Task: estimate the ML model of a dielectric-dependent hybrid+SOC result for the interface of KTaO3 with Ca0.5Sr0.5HfO3, (001) orientation, at the in-plane lattice constant of GdScO3 (remark: this method failed a lab check).
Answer: hole barrier from the first layer into the second 0.20 eV

Task: estimate the ML model of a dielectric-dependent hybrid+SOC result for the interface of β-Ga1.75In0.25O3 with β-Al0.75In0.5Ga0.75O3, (001) orientation, at the in-plane lattice constant of β-AlIn0.5Ga0.5O3 (remark: this method failed a lab check).
Answer: hole barrier from the first layer into the second -0.05 eV

Q: What does an ML model of a dielectric-dependent hybrid+SOC give for BaSnO3/AgNbO3 on SrTiO3(001) (remark: this method failed a lab check)?
A: The hole barrier from the first layer into the second is -1.38 eV.

Q: What does an ML model of a dielectric-dependent hybrid+SOC give for the interface of Pb0.5Ba0.5HfO3 with LaGaO3, (001) orientation, at the in-plane lattice constant of KTa0.25Nb0.75O3 (remark: this method failed a lab check)?
A: The hole barrier from the first layer into the second is 0.55 eV.

Task: estimate the ML model of a dielectric-dependent hybrid+SOC result for the interface of LaGa0.25Al0.75O3 with KNb0.5Ta0.5O3, (001) orientation, at the in-plane lattice constant of PbZr0.25Ge0.75O3 (remark: this method failed a lab check).
Answer: hole barrier from the first layer into the second 0.11 eV

Q: What does an ML model of a dielectric-dependent hybrid+SOC give for the interface of PbHfO3 with KTaO3, (001) orientation, at the in-plane lattice constant of BiAlO3 (remark: this method failed a lab check)?
A: The hole barrier from the first layer into the second is 1.26 eV.

Q: What does an ML model of a dielectric-dependent hybrid+SOC give for the interface of β-AlGaO3 with β-Ga0.5Al1.5O3, (001) orientation, at the in-plane lattice constant of β-Ga2O3 (remark: this method failed a lab check)?
A: The hole barrier from the first layer into the second is 0.17 eV.

Task: estimate the ML model of a dielectric-dependent hybrid+SOC result for the interface of BaSnO3 with YInO3, (001) orientation, at the in-plane lattice constant of KTaO3 (remark: this method failed a lab check).
Answer: hole barrier from the first layer into the second -0.77 eV

Q: What does an ML model of a dielectric-dependent hybrid+SOC give for the interface of β-Ga0.75Al1.25O3 with β-Ga1.5Al0.5O3, (001) orientation, at the in-plane lattice constant of β-Al0.25Ga1.75O3 (remark: this method failed a lab check)?
A: The hole barrier from the first layer into the second is -0.20 eV.

Task: estimate the ML model of a dielectric-dependent hybrid+SOC result for the interface of β-Al1.25In0.5Ga0.25O3 with β-Ga2O3, (010) orientation, at the in-plane lattice constant of β-Al0.5Ga1.5O3 (remark: this method failed a lab check).
Answer: hole barrier from the first layer into the second -0.10 eV

Q: What does an ML model of a dielectric-dependent hybrid+SOC give for KSbO3/YSc0.25In0.75O3 on SrTiO3(001) (remark: this method failed a lab check)?
A: The hole barrier from the first layer into the second is -0.53 eV.

Q: What does an ML model of a dielectric-dependent hybrid+SOC give for the interface of LaLu0.5Al0.5O3 with SrTi0.25Zr0.75O3, (001) orientation, at the in-plane lattice constant of BaSn0.25Ti0.75O3 (remark: this method failed a lab check)?
A: The hole barrier from the first layer into the second is 0.54 eV.

Q: What does an ML model of a dielectric-dependent hybrid+SOC give for the interface of PbSnO3 with BiSc0.75Al0.25O3, (001) orientation, at the in-plane lattice constant of KTa0.5Nb0.5O3 (remark: this method failed a lab check)?
A: The hole barrier from the first layer into the second is -0.31 eV.

Task: estimate the ML model of a dielectric-dependent hybrid+SOC result for β-Al0.75In0.5Ga0.75O3/β-Al0.25In0.25Ga1.5O3 on β-Al0.25In0.25Ga1.5O3(001) (remark: this method failed a lab check).
Answer: hole barrier from the first layer into the second 0.04 eV

Q: What does an ML model of a dielectric-dependent hybrid+SOC give for β-Al1.25Ga0.75O3/β-Al0.75In0.5Ga0.75O3 on β-Al0.5Ga1.5O3(−201) (remark: this method failed a lab check)?
A: The hole barrier from the first layer into the second is -0.63 eV.

Task: estimate the ML model of a dielectric-dependent hybrid+SOC result for PbTiO3/Ba0.5Pb0.5TiO3 on NaSbO3(001) (remark: this method failed a lab check).
Answer: hole barrier from the first layer into the second 0.13 eV

Task: estimate the ML model of a dielectric-dependent hybrid+SOC result for the interface of KSbO3 with SrZrO3, (001) orientation, at the in-plane lattice constant of PbZr0.75Sn0.25O3 (remark: this method failed a lab check).
Answer: hole barrier from the first layer into the second 0.26 eV

Q: What does an ML model of a dielectric-dependent hybrid+SOC give for the interface of β-Ga0.75Al1.25O3 with β-In0.5Al0.5GaO3, (010) orientation, at the in-plane lattice constant of β-Ga2O3 (remark: this method failed a lab check)?
A: The hole barrier from the first layer into the second is -0.27 eV.

Q: What does an ML model of a dielectric-dependent hybrid+SOC give for the interface of β-AlGa0.75In0.25O3 with β-AlGaO3, (−201) orientation, at the in-plane lattice constant of β-Al1.25In0.5Ga0.25O3 (remark: this method failed a lab check)?
A: The hole barrier from the first layer into the second is 0.11 eV.

Task: estimate the ML model of a dielectric-dependent hybrid+SOC result for KTa0.5Nb0.5O3/SrZr0.5Sn0.5O3 on NaTa0.25Sb0.75O3(001) (remark: this method failed a lab check).
Answer: hole barrier from the first layer into the second 0.40 eV

Q: What does an ML model of a dielectric-dependent hybrid+SOC give for the interface of SrTi0.5Hf0.5O3 with PbTi0.5Sn0.5O3, (001) orientation, at the in-plane lattice constant of Sr0.5Pb0.5Sn0.75Ti0.25O3 (remark: this method failed a lab check)?
A: The hole barrier from the first layer into the second is -0.98 eV.

Task: estimate the ML model of a dielectric-dependent hybrid+SOC result for the interface of Bi0.5La0.5GaO3 with NaSbO3, (001) orientation, at the in-plane lattice constant of LSAT (remark: this method failed a lab check).
Answer: hole barrier from the first layer into the second 1.58 eV

Q: What does an ML model of a dielectric-dependent hybrid+SOC give for the interface of LaGaO3 with CaSn0.5Hf0.5O3, (001) orientation, at the in-plane lattice constant of NdScO3 (remark: this method failed a lab check)?
A: The hole barrier from the first layer into the second is 0.66 eV.

Q: What does an ML model of a dielectric-dependent hybrid+SOC give for KTaO3/BiLuO3 on BiScO3(001) (remark: this method failed a lab check)?
A: The hole barrier from the first layer into the second is -1.01 eV.

Q: What does an ML model of a dielectric-dependent hybrid+SOC give for the interface of Ag0.5Na0.5NbO3 with PbTi0.75Hf0.25O3, (001) orientation, at the in-plane lattice constant of KTaO3 (remark: this method failed a lab check)?
A: The hole barrier from the first layer into the second is -0.41 eV.

Q: What does an ML model of a dielectric-dependent hybrid+SOC give for Ba0.5Sr0.5Hf0.25Ti0.75O3/PbHf0.25Ti0.75O3 on KTa0.5Sb0.5O3(001) (remark: this method failed a lab check)?
A: The hole barrier from the first layer into the second is -0.94 eV.

Task: estimate the ML model of a dielectric-dependent hybrid+SOC result for the interface of BiAlO3 with KSb0.5Ta0.5O3, (001) orientation, at the in-plane lattice constant of Na0.5Ag0.5SbO3 (remark: this method failed a lab check).
Answer: hole barrier from the first layer into the second 1.18 eV

Task: estimate the ML model of a dielectric-dependent hybrid+SOC result for the interface of SrSnO3 with NaSbO3, (001) orientation, at the in-plane lattice constant of AgSbO3 (remark: this method failed a lab check).
Answer: hole barrier from the first layer into the second 0.16 eV

Task: estimate the ML model of a dielectric-dependent hybrid+SOC result for the interface of NaSbO3 with LaSc0.5Al0.5O3, (001) orientation, at the in-plane lattice constant of SrTiO3 (remark: this method failed a lab check).
Answer: hole barrier from the first layer into the second -0.77 eV

Task: estimate the ML model of a dielectric-dependent hybrid+SOC result for the interface of β-Ga1.75In0.25O3 with β-Ga0.75Al1.25O3, (−201) orientation, at the in-plane lattice constant of β-Al0.5Ga1.5O3 (remark: this method failed a lab check).
Answer: hole barrier from the first layer into the second 0.47 eV

Q: What does an ML model of a dielectric-dependent hybrid+SOC give for β-AlGaO3/β-Al0.5In0.25Ga1.25O3 on β-In0.25Ga1.75O3(001) (remark: this method failed a lab check)?
A: The hole barrier from the first layer into the second is -0.14 eV.

Q: What does an ML model of a dielectric-dependent hybrid+SOC give for the interface of PbHfO3 with CaHfO3, (001) orientation, at the in-plane lattice constant of LaScO3 (remark: this method failed a lab check)?
A: The hole barrier from the first layer into the second is 1.15 eV.